Machine-learning estimates, not calculations

formula	symmetry	system	method	remark	result
cubic CeO2	-	carbon-on-oxygen substitution adjacent to a scandium-on-cerium substitution	ML-HSE06	-	binding energy Eb (> 0 is attractive) for neutral pair from neutral constituents 2.68 eV
ZnO	-	bromine-on-oxygen substitution adjacent to the zinc self-interstitial	surrogate HSE06	shallow levels aren't counted	(+3/+1) CTL above the VBM 2.35 eV
C	Fd-3m	La on C's site next to O on C's site	ML-estimated HSE06	-	binding energy Eb (> 0 is attractive) for EF = Ev + Eg/2 5.34 eV
wurtzite AlN	P63mc	In on Al's site next to Re on Al's site	ML-estimated HSE06	shallow levels aren't counted	(+2/+1) CTL above the VBM 2.16 eV
ordered Hf0.5Zr0.5O2	Pc	boron-on-zirconium substitution adjacent to a cadmium-on-hafnium substitution, alloy with ordered site occupancy	ML-estimated HSE06	-	binding energy Eb (> 0 is attractive) for neutral pair from neutral constituents 1.27 eV
GaN	-	antimony-on-gallium substitution adjacent to a zinc-on-gallium substitution	estimated HSE06	-	binding energy Eb (> 0 is attractive) for Sb_Ga⁺² + Zn_Ga⁻¹ ⇌ (Sb_Ga–Zn_Ga)⁺¹ 0.94 eV
3C-SiC	-	boron-on-carbon substitution adjacent to an interstitial lithium atom	ML-HSE06	shallow levels aren't counted	(+1/0) CTL above the VBM 0.21 eV
Si	-	interstitial copper atom adjacent to an interstitial fluorine atom	estimated HSE06	shallow levels aren't counted	(+2/0) CTL above the VBM 0.27 eV
GaP	-	phosphorus-site vacancy adjacent to an interstitial potassium atom	ML-predicted HSE06	shallow levels aren't counted	(0/−1) CTL above the VBM 1.63 eV
Si2N2O	Cmc21	zinc-on-silicon substitution adjacent to an interstitial beryllium atom	surrogate HSE06	shallow levels aren't counted	(+1/0) CTL above the VBM 1.24 eV
β-Ga2O3	C2/m	gallium self-interstitial adjacent to an interstitial lithium atom	surrogate HSE06	-	binding energy Eb (> 0 is attractive) for Ga_i⁺³ + Li_i⁺¹ ⇌ (Ga_i–Li_i)⁺⁴ -0.84 eV
monoclinic HfO2	P21/c	Si on Hf's site next to interstitial C	ML-predicted HSE06	shallow levels aren't counted	(−2/−3) CTL above the VBM 5.32 eV
rhombohedral LaAlO3	-	scandium-on-aluminum substitution adjacent to an interstitial chlorine atom	ML-predicted HSE06	shallow levels aren't counted	(+2/+1) CTL above the VBM 0.39 eV
BAs	F-43m	Si migration by the interstitial mechanism, zinc-blende, charge 0	ML-r²SCAN	-	migration barrier 1.22 eV
wurtzite BeO	-	gallium-on-beryllium substitution adjacent to an oxygen-site vacancy	ML-estimated HSE06	-	binding energy Eb (> 0 is attractive) for neutral pair from neutral constituents 3.51 eV
MgO	-	calcium-on-magnesium substitution adjacent to an interstitial manganese atom	ML-estimated HSE06	-	binding energy Eb (> 0 is attractive) for Ca_Mg⁰ + Mn_i⁰ ⇌ (Ca_Mg–Mn_i)⁰ 0.18 eV
zircon-type HfSiO4	-	oxygen-site vacancy adjacent to an interstitial copper atom	estimated HSE06	-	binding energy Eb (> 0 is attractive) for neutral pair from neutral constituents 2.47 eV
2H-WS2	-	aluminum-on-tungsten substitution adjacent to a tin-on-tungsten substitution	estimated HSE06	shallow levels aren't counted	(−1/−2) CTL above the VBM 0.48 eV
rutile SnO2	-	magnesium-on-tin substitution adjacent to antisite tin on the oxygen sublattice	estimated HSE06	shallow levels aren't counted	(+4/+2) CTL above the VBM 1.56 eV
low quartz (SiO2)	-	sodium-on-silicon substitution adjacent to a sulfur-on-oxygen substitution	ML-predicted HSE06	-	binding energy Eb (> 0 is attractive) for Na_Si⁰ + S_O⁺¹ ⇌ (Na_Si–S_O)⁺¹ 6.14 eV
alpha-Al2O3	R-3c	Fe on Al's site next to Nb on Al's site	surrogate HSE06	-	binding energy Eb (> 0 is attractive) for Fe_Al⁺¹ + Nb_Al⁺² ⇌ (Fe_Al–Nb_Al)⁺³ -0.69 eV
tetragonal GeO2	-	calcium-on-germanium substitution adjacent to an antimony-on-germanium substitution	surrogate HSE06	-	binding energy Eb (> 0 is attractive) for Ca_Ge⁻¹ + Sb_Ge⁺¹ ⇌ (Ca_Ge–Sb_Ge)⁰ 0.59 eV
orthorhombic NiSi	Pnma	migration of the Ga_Ni–V_Ni pair	ML-r²SCAN	-	migration barrier 2.49 eV
2H-MoS2	P63/mmc	antisite molybdenum on the sulfur sublattice adjacent to a molybdenum-site vacancy	ML-HSE06	shallow levels aren't counted	(+1/0) CTL above the VBM 0.08 eV